Estimates only: a machine-learned model predicted what each named method would give, and no value below is a calculation or measurement. Some random noise has been added.

ML-predicted HSE06 pairing energy (isolated neutral defects minus neutral pair, positive if bound) for the nearest-neighbour pair of a substitutional Ti atom and the W_i defect in silicon: 1.6 eV.
With exchange and correlation described by ML-predicted HSE06, the pair dissociation energy (energy needed to split the neutral pair into isolated neutral defects) for a defect pair in Si with a single Nb interstitial next to one Zn atom in an interstitial position is 1.20 eV.
Result for SiGe with the Pd-on-Ge substitution sitting right next to Li on the Ge sublattice, ML-predicted HSE06 level, pair stabilization energy (energy saved by combining two neutral defects into a neutral complex): 0.9 eV.
Checked the ML-predicted HSE06 binding energy (energy released when two neutral defects form a neutral pair) for Sb on a host lattice site immediately neighbouring As at a site normally held by Si in silicon and got 0.1 eV.
With the ML-predicted HSE06 functional, the pair dissociation energy (energy needed to split the neutral pair into isolated neutral defects) for Nb at an interstitial site in the first coordination shell of the B interstitial in Ge works out to 2.01 eV.
Checked the ML-predicted HSE06 trapping energy (energy released when the neutral cluster binds one more neutral interstitial) for the complex formed when an extra Cr atom between lattice sites joins a vacancy decorated with one S on adjacent substitutional sites in Si and got 2.70 eV.
Using ML-predicted HSE06, we find that the cumulative binding energy for the vacancy-centred AsBe3V cluster in Ge (Fd-3m) (remark: all defects neutral) is 3.7 eV.
The neutral-pair binding energy (positive when the pair is more stable than its separate neutral parts) that ML-predicted HSE06 assigns to a complex of one Mn atom in an interstitial position and Ag occupying one Si site at nearest-neighbour separation in SiGe, ordered as zinc blende (the real alloy is random) is 1.6 eV.
The short answer is that the ML-predicted HSE06 defect-pair binding energy for a pair of adjacent defects in SiGe (F-43m) comprising substitutional Ag on the Si site and the Li-on-Ge substitution (remark: all defects neutral) is 1.6 eV.
System: a pair of adjacent defects in Ge comprising the Pd_i defect and In on a host lattice site; functional: ML-predicted HSE06; neutral-pair binding energy (positive when the pair is more stable than its separate neutral parts): 0.94 eV.
